## KCoAsO₄ (C2/m, monoclinic), T = 300 K
ML-r2SCAN+U results
lattice thermal conductivity κ_pure of isotopically pure material: 1.88 W/m-K

## SrSm₂Sc₂Sb₂O₁₀ (P4₂nm, tetragonal), T = 300 K
ML-DFT-r2SCAN results
lattice thermal conductivity κ_pure of isotopically pure material: 2.40 W/m-K

## MgBeS₂ (I-42d, tetragonal), T = 300 K
ML-DFT-r2SCAN results
lattice thermal conductivity κ_pure of isotopically pure material: 23.8 W/m-K

## chalcopyrite Ga₂SbAs, T = 300 K
ML-r2SCAN+rVV10 results
lattice thermal conductivity κ_pure of isotopically pure material: 23.0 W/m-K

## RbTaTeO₆ (P4₁22, tetragonal), T = 300 K
ML-DFT-r2SCAN results
lattice thermal conductivity κ_pure of isotopically pure material: 2.10 W/m-K

## Mg₃BeO₄ (I-42m, tetragonal), T = 300 K
ML-DFT-r2SCAN results
lattice thermal conductivity κ_pure of isotopically pure material: 39 W/m-K

## AlO (Immm, orthorhombic), T = 300 K
ML-DFT-r2SCAN results
lattice thermal conductivity κ_pure of isotopically pure material: 41 W/m-K

## Rb₄P₆Sb₁₁ (R3, rhombohedral)
ML-DFT-r2SCAN results
Tr(κL)/3 of the isotopically pure material at 300 K (BTE, r2SCAN functional): 0.259 W/m-K

## N₂O₅ (C2/m, monoclinic), T = 300 K
ML-DFT-r2SCAN results
lattice thermal conductivity κ_pure of isotopically pure material: 2.33 W/m-K

## BaRuSbO6 (P312), at 300 K
ML-DFT-r2SCAN results
lattice thermal conductivity κ_pure of isotopically pure material: 6.1 W/m-K

## AgNO3 (R3c), at 300 K
ML-DFT-r2SCAN results
lattice thermal conductivity κ_pure of isotopically pure material: 0.95 W/m-K

## Pb₂UMoO₈ (P2₁/c, monoclinic), T = 300 K
ML-DFT-r2SCAN results
lattice thermal conductivity κ_pure of isotopically pure material: 1.11 W/m-K

## NbO(AsO4) (Pnma), at 300 K
ML-DFT-r2SCAN results
lattice thermal conductivity κ_pure of isotopically pure material: 3.8 W/m-K

## FeAl₂S₄ (I-4, tetragonal), T = 300 K
ML-DFT-r2SCAN results
lattice thermal conductivity κ_pure of isotopically pure material: 9.5 W/m-K

## La₆AgIn₃S₁₄ (P3, trigonal), temperature: 300
ML-DFT-r2SCAN results
Tr(κL)/3 of the isotopically pure material at 300 K (BTE, r2SCAN functional): 0.70 W/m-K

## Sr₃Ga₂Ge₄O₁₄ (P321, trigonal), temperature: 300
ML-DFT-r2SCAN results
Tr(κL)/3 of the isotopically pure material at 300 K (BTE, r2SCAN functional): 2.18 W/m-K

## K₃CuI₂ (Pnma, orthorhombic)
ML-r2SCAN+rVV10 results
Tr(κL)/3 of the isotopically pure material at 300 K (BTE, r2SCAN functional): 0.50 W/m-K

## Sr2ZnO3 (P1)
ML-DFT-r2SCAN results
Tr(κL)/3 of the isotopically pure material at 300 K (BTE, r2SCAN functional): 2.25 W/m-K

## Ca₃Sn₃HgS₁₀ (P4₁22, tetragonal), temperature: 300
ML-r2SCAN+rVV10 results
Tr(κL)/3 of the isotopically pure material at 300 K (BTE, r2SCAN functional): 1.20 W/m-K

## β-Tm₂Si₂O₇
ML-DFT-r2SCAN results
Tr(κL)/3 of the isotopically pure material at 300 K (BTE, r2SCAN functional): 9.4 W/m-K

## KLiGdTaO₅ (P4/nmm, tetragonal), T = 300 K
ML-DFT-r2SCAN results
lattice thermal conductivity κ_pure of isotopically pure material: 3.08 W/m-K

## Ag2LiTaTe4 (P-42m)
ML-r2SCAN+rVV10 results
Tr(κL)/3 of the isotopically pure material at 300 K (BTE, r2SCAN functional): 2.01 W/m-K

## NaSiON (Pca21), at 300 K
ML-DFT-r2SCAN results
lattice thermal conductivity κ_pure of isotopically pure material: 10.2 W/m-K

## NiZnO(MoO₄) (Pnma, orthorhombic), T = 300 K
ML-r2SCAN+U results
lattice thermal conductivity κ_pure of isotopically pure material: 2.53 W/m-K